Surrogate-model predictions

Task: estimate the ML-predicted r2SCAN+rVV10 result for an orthorhombic Ru4Si3(001)/orthorhombic KO(110) junction (remark: this method failed a lab check: work of separation).
Answer: separation work 2.09 J m-2

Q: What does ML-predicted r2SCAN+rVV10 give for P63/mmc LiO(0001) on Pnma TcP3(100)?
A: The separation work is 3.45 J m-2.

Q: What does ML-predicted r2SCAN+rVV10 give for V-terminated V3Si(001) with a Pb(001) overlayer (remark: this method has passed no lab check, and failed one on pairs that react)?
A: The ideal work of separation (W_sep) is 2.03 J m-2.

Q: What does ML-predicted r2SCAN+rVV10 give for a trigonal TiSe2(0001)/tetragonal MnIr(110) junction?
A: The separation work is 1.69 J m-2.

Q: What does ML-predicted r2SCAN+rVV10 give for NiAl(110) on ZrSiO4(100) (zircon structure) (remark: this method failed a lab check: a work of adhesion's change between two substrates)?
A: The ideal work of separation (W_sep) is 0.9 J m-2.

Q: What does ML-predicted r2SCAN+rVV10 give for a cubic LaTe(100)/cubic Ca3PN(110) junction (remark: this method failed a lab check: work of separation)?
A: The separation work is 0.53 J m-2.

Q: What does ML-predicted r2SCAN+rVV10 give for a trigonal HfTe2(0001)/hexagonal Zr5Al3C(0001) junction?
A: The separation work is 1.38 J m-2.

Task: estimate the ML-predicted r2SCAN+rVV10 result for a cubic Mo3Ga(110)/tetragonal Nb3Si2(110) junction.
Answer: separation work 5.28 J m-2

Q: What does ML-predicted r2SCAN+rVV10 give for a hexagonal MnBi(10-10)/orthorhombic Mg2PN3(100) junction (remark: this method failed a lab check: work of separation)?
A: The separation work is 0.45 J m-2.

Q: What does ML-predicted r2SCAN+rVV10 give for F-43m ScPdSb(110) on P42/mnm SnO2(110)?
A: The separation work is 1.66 J m-2.

Task: estimate the ML-predicted r2SCAN+rVV10 result for an orthorhombic V3B4(110)/orthorhombic YGe(010) junction.
Answer: separation work 3 J m-2

Task: estimate the ML-predicted r2SCAN+rVV10 result for a cubic Au(110)/orthorhombic Ba2In2O5(100) junction (remark: this method failed a lab check: work of separation).
Answer: separation work 1.66 J m-2

Q: What does ML-predicted r2SCAN+rVV10 give for Fm-3m Rh(100) on Pnma Sr2Si(001) (remark: this method failed a lab check: work of separation)?
A: The separation work is 3.02 J m-2.

Task: estimate the ML-predicted r2SCAN+rVV10 result for a tetragonal Gd2BiO2(101)/hexagonal Co(0001) junction.
Answer: separation work 1.82 J m-2

Task: estimate the ML-predicted r2SCAN+rVV10 result for a tetragonal In(001)/monoclinic BiVO4(010) junction (remark: this method failed a lab check: work of separation).
Answer: separation work 0.66 J m-2

Task: estimate the ML-predicted r2SCAN+rVV10 result for an orthorhombic Pd3S(001)/hexagonal Ti2GaN(0001) junction.
Answer: separation work 4.54 J m-2

Task: estimate the ML-predicted r2SCAN+rVV10 result for a cubic La(100)/monoclinic CoGe(001) junction.
Answer: separation work 3.62 J m-2

Task: estimate the ML-predicted r2SCAN+rVV10 result for a hexagonal Zr(10-11)/tetragonal CaHCl(001) junction (remark: this method failed a lab check: work of separation).
Answer: separation work 0.57 J m-2

Q: What does ML-predicted r2SCAN+rVV10 give for a cubic SrTl(110)/trigonal Ba3MgNb2O9(11-20) junction (remark: this method failed a lab check: work of separation)?
A: The separation work is 1.28 J m-2.

Q: What does ML-predicted r2SCAN+rVV10 give for a hexagonal Hf5Si3(10-10)/orthorhombic CrB4(101) junction?
A: The separation work is 4.01 J m-2.

Q: What does ML-predicted r2SCAN+rVV10 give for a cubic LuMg(100)/monoclinic Ni3Sn4(100) junction?
A: The separation work is 3.65 J m-2.

Task: estimate the ML-predicted r2SCAN+rVV10 result for a cubic AlSb(100)/cubic MgO(100) junction.
Answer: separation work 0.74 J m-2

Task: estimate the ML-predicted r2SCAN+rVV10 result for Sr-terminated SrVO3(001) with a TiAl(101) overlayer (remark: this method has passed no lab check, and failed one on pairs that react).
Answer: ideal work of separation (W_sep) 1.02 J m-2

Task: estimate the ML-predicted r2SCAN+rVV10 result for Fm-3m NaBr(100) on Pnma Sr2Si(001).
Answer: separation work 0.48 J m-2